Sr2RhPtBi4 (Amm2, #38)
functional: ML-r2SCAN meta-GGA
estimated bandgap: 0.00 eV

lithium trititanate (Li2Ti3O7) (P21/m, #11)
functional: ML-r2SCAN meta-GGA
estimated bandgap: 3.54 eV